compound & symmetry & case & theory & remark & result \\
\hline
cubic Ge(111) with a cubic GaSb(110) overlayer & - & - & ML-r²SCAN+rVV10 with HSE06 band edges & - & valence offset (film less substrate) -0.23 eV \\
orthorhombic Ni$_3$As & #63 & (100) slab & ML-r²SCAN & - & surface energy 1.54 J/m2 \\
tetragonal La$_3$Nb$_2$ & #139 & (001) slab & ML-r²SCAN+rVV10 & - & surface energy 0.68 J/m2 \\
In$_{0.0625}$Al$_{0.9375}$As$_{0.6875}$P$_{0.3125}$/In$_{0.75}$Al$_{0.25}$As$_{0.5}$P$_{0.5}$ heterostructure, coherently strained to (001)-oriented Si$_{0.25}$Ge$_{0.75}$ & - & - & ML-HSE06+SOC & this method failed a lab check & electron barrier from the first layer into the second -0.03 eV \\
tetragonal GdVO$_4$(110)/monoclinic ZnWO$_4$(111) interface & - & - & ML-r²SCAN+rVV10 & this method failed a lab check & work of separation 1.18 J/m² \\
monoclinic La$_3$Y$_2$Nb$_2$Ga$_4$ & #12 & - & ML-r²SCAN & - & plasma frequency 1.94 eV \\
monoclinic ZnCr$_2$O$_8$ & #12 & - & ML-r²SCAN+D4 & - & bulk modulus 25.9 GPa \\
ZnAl2O4 & Fd-3m & neutral O vacancy, O-rich & ML-PBEsol & - & formation energy 6.12 eV \\
monoclinic BaGaBO$_4$ & #8 & - & ML-r²SCAN & without LO-TO splitting & highest zone-center phonon frequency 1079 cm-1 \\
cubic Fe(110)/orthorhombic SrZnO$_2$(001) & - & - & ML-r²SCAN+rVV10 with HSE06 band edges & this method failed a lab check & electron barrier 0.67 eV \\
monoclinic C$_5$H$_7$FO$_4$ & #13 & - & ML-r²SCAN+rVV10 & - & formation energy -0.70 eV/atom \\
monolayer PtS$_2$ supported on Fe(110) & - & - & ML-r²SCAN+rVV10 & - & unrelaxed work of separation 2.03 J/m² \\
tetragonal LaHfO & #129 & (101) slab & an ML model of the study of adsorption in HSE06+D4 (starting from r²SCAN's structures) & - & adsorption energy of O by HSE06+D4 -3.39 eV \\
tetragonal CaCu$_2$As$_2$ & #129 & - & ML-revTPSS & - & formation energy -0.53 eV/atom \\
monoclinic CaHfN$_2$ & #13 & temperature: 300 & ML-r²SCAN & - & mean lattice thermal conductivity with one isotope of each element at 300 K by the Boltzmann equation in r2SCAN 9.5 W/(m K) \\
Hg$_{0.375}$Zn$_{0.625}$Se$_{0.25}$Te$_{0.75}$/InGaAs (In content 12.5%) heterostructure, coherently strained to (001)-oriented Zn$_{0.8125}$Mg$_{0.1875}$Se & - & - & ML-HSE06+SOC & this method failed a lab check & electron barrier from the first layer into the second -0.14 eV \\
SiO$_2$–HfO$_2$ glass (82 mol% SiO$_2$, 18 mol% HfO$_2$) & - & - & ML-r²SCAN+rVV10 & a learned potential made the glass & Young's modulus 69 GPa \\
CsCr(SeO4)2 & P-3 & (10-11) surface, from the bulk band edges & ML-HSE06 & - & ionization energy 8.41 eV \\
cubic V$_6$MgSn & #200 & (210) slab & ML-r²SCAN & - & surface energy 1.82 J/m2 \\
ZnO–WO$_3$–Ga$_2$O$_3$ glass (77.7 mol% ZnO, 16 mol% WO$_3$, 6.4 mol% Ga$_2$O$_3$) & - & - & ML-r²SCAN with HSE06's shift & a learned potential made the glass; this method failed a lab check & estimated Tauc gap 3.40 eV \\
MgZn11Al & C2/m & neutral Mg vacancy, Mg-rich & ML-r²SCAN & - & formation energy 0.67 eV \\
Ac3FeO7 & Cmcm & - & ML-HSE06 & - & estimated band gap 0.17 eV \\
hexagonal ScRh & #187 & - & ML-r²SCAN & - & plasma frequency 4.45 eV \\
Pnma YAlO3(001) on C2/m BiS2(10-1) & - & - & ML-r²SCAN+rVV10 & this method failed a lab check & work of separation 1.09 J/m² \\
tetragonal MnRh$_6$Sn & #123 & - & ML-r²SCAN & - & plasma frequency 3.87 eV \\
β-(Al$_{0.375}$Ga$_{0.625}$)$_2$O$_3$/β-(Al$_{0.75}$Ga$_{0.25}$)$_2$O$_3$ heterostructure, coherently strained to (010)-oriented β-Al$_{1.5}$In$_{0.5}$O$_3$ & - & - & an ML model of a dielectric-dependent hybrid+SOC & this method failed a lab check & electron barrier from the first layer into the second 0.70 eV \\
VB deposited on AlGaN$_2$(10$\bar{1}$0) & - & - & ML-r²SCAN & - & interface energy 2.77 J/m² \\
amorphous SiO$_2$–HfO$_2$ dielectric stack incorporating a layer of Pa–Ce–O with cation fractions of 75% Pa and 25% Ce & - & - & ML-r²SCAN & a learned potential made the glass; this method failed a lab check; the HfO2 is largely crystalline & threshold shift -0.371 V \\
trigonal Ge$_2$As$_2$S$_5$ & #164 & - & ML-G0W0 with spin-orbit coupling & - & estimated band gap 0.75 eV \\
monoclinic Cs$_2$TlNbS$_4$ & #12 & - & ML-HSE06+D3 & - & estimated band gap 3.11 eV \\
cubic NiSi$_{64}$ & #215 & (210) slab & ML-RPBE & - & adsorption energy of N by RPBE -0.43 eV \\
monolayer GaTe supported on IrO$_2$(110) & - & - & ML-r²SCAN+rVV10 with HSE06 band edges & this method failed a lab check & electron barrier 1.35 eV \\